Surrogate-model predictions

ML-predicted r2SCAN+rVV10 run on cubic ZrRh3 (111) on bct indium (101) finished: work of separation W_sep = 2.97 J/m^2
ML-predicted r2SCAN+rVV10 run on orthorhombic Ti6Ge5 (011) on rhombohedral RbYS2 (10-14) (remark: this method failed a lab check: work of separation) finished: work of separation W_sep = 1.06 J/m^2
ML-predicted r2SCAN+rVV10 run on face-centered cubic rhodium (111) on cubic boron arsenide (111)B (remark: this method failed a lab check: work of separation) finished: work of separation W_sep = 3.35 J/m^2
ML-predicted r2SCAN+rVV10 run on K(110) on V-ended SrVO3(001) (cubic perovskite structure) (remark: this method has passed no lab check, and failed one on pairs that react) finished: work of separation W_sep = 1.16 J/m^2
ML-predicted r2SCAN+rVV10 run on tetragonal ditantalum silicide (101) on orthorhombic AgCu2PS4 (010) (remark: this method failed a lab check: work of separation) finished: work of separation W_sep = 2.48 J/m^2
ML-predicted r2SCAN+rVV10 run on hexagonal Nb3Te4 (10-10) on B2 NdCd (110) finished: work of separation W_sep = 1.65 J/m^2
ML-predicted r2SCAN+rVV10 run on orthorhombic dimolybdenum carbide (010) on CsCl-type HoMg (100) finished: work of separation W_sep = 3.76 J/m^2
ML-predicted r2SCAN+rVV10 run on body-centered cubic tungsten (110) on orthorhombic strontium carbonate (100) (remark: this method failed a lab check: work of separation) finished: work of separation W_sep = 1.02 J/m^2
ML-predicted r2SCAN+rVV10 run on cubic boron arsenide (110) on tetragonal potassium tetrafluoroaluminate (001) finished: work of separation W_sep = 0.14 J/m^2
ML-predicted r2SCAN+rVV10 run on cubic LuMg (111) on NaCl-type protactinium nitride (111) finished: work of separation W_sep = 2.4 J/m^2
ML-predicted r2SCAN+rVV10 run on tetragonal silver tetrafluoroaurate (112) on titanium dioxide (101) (I41/amd) finished: work of separation W_sep = 0.54 J/m^2
ML-predicted r2SCAN+rVV10 run on Pm-3m TmAu(100) on Pnnm NiSb2(101) finished: work of separation W_sep = 2.42 J/m^2